All values below are estimates from a machine-learned model of what the named method would give, not calculations or measurements. Some random noise has been added.

Using ML-estimated r2SCAN, we find that the relaxed interfacial work of separation for Mo (110) in contact with anti-anatase-type Mo2N (001) across an interface containing phosphorus at 0.38 monolayer coverage (remark: not checked against measurements) is 2.59 J m⁻².
The entry for substitutional selenium on the Si site in the interfacial region of WC/Si (111) (remark: an idealized interface) records the ML-estimated r2SCAN energy of segregation (dopant at the optimal interface site minus dopant in the semiconductor) as -2.4 eV.
In ML-estimated HSE06, the binding energy (positive if they attract) (between neutral defects) associated with a defect pair of C at an interstitial site and a substitutional Fe atom (Cᵢ–Fe_Ge) in Ge is about 2.35 eV.
For Zr_Si–Li_i in zincblende Si0.5Ge0.5 (ordered arrangement of the alloy atoms), ML-estimated HSE06 gives the complex binding energy for neutral pair from neutral constituents (> 0 is attractive) as about 0.77 eV.
Turning to the interface between Cu (111) and anti-anatase-type Mo2N (001) containing fluorine impurities at 3.7e14 cm⁻² (remark: this method has passed no lab check, and failed one on pairs that react), the ML-estimated r²SCAN+rVV10 relaxed separation energy per unit area amounts to 1.5 J m⁻².
The short answer is that the ML-estimated r2SCAN impurity-modified work of separation for rock salt-type ZrN (001) covered first with sulfur at a coverage of 0.92 ML and then with Sn (100) (remark: not checked against measurements) is about 0.31 J m⁻².
Method: ML-estimated r2SCAN; property: minimum segregation energy (interface minus semiconductor interior, at the most favourable site); structure: interstitial sulfur at the interface of Si (001) with an overlayer of Hf3Ge2 (U3Si2 type) (remark: an idealized interface); value: -2.2 eV.
The value we adopt for the ML-estimated r²SCAN+rVV10 relaxed work of separation (impurity left on the energetically preferred surface) of Rh (111)/rutile-type IrO2 (110) with 6.7 atoms of nitrogen per square nanometre between film and substrate (remark: this method has passed no lab check, and failed one on pairs that react) is about 1.7 J m⁻².
In the case of the (Cd$_\text{Ge}$–As$_\text{Ge}$) defect complex in α-germanium, the binding energy (positive if they attract) (between neutral defects) from ML-estimated HSE06 is about 1.6 eV.
Property: pair binding energy (neutral pair from neutral constituents, energy released on pairing); system: the (Cr$_\text{i}$ + Be$_\text{Al}$) complex in rhombohedral LaAlO$_3$ (R-3c); ML-estimated HSE06 value: 5.2 eV.
Checked the ML-estimated r²SCAN+rVV10 relaxed separation work for the Li (110)/rock salt-type HfC (110) junction incorporating chlorine at an areal density of 10.4 nm^-2 (remark: this method has passed no lab check, and failed one on pairs that react) and got 2.20 J m⁻².
Modelling Be-site Cr adjacent to Be-site Zr in wurtzite beryllium oxide with ML-estimated HSE06, one finds that the pair binding energy (positive if bound) for neutral defects is about 0.7 eV.
